S_Ge in ScAuGe (F-43m) was studied in ML-r2SCAN+rVV10 with HSE06 band edges (remark: further charges may be stable), where its (+/0) level relative to the valence band maximum equals 0.35 eV.

Within ML-BEEF-vdW, on RPBE's structures, the (112) surface of Zn2GaSbN4 (I-4) is found to have a BEEF-vdW hydrogen adsorption energy E_ads of -1.38 eV.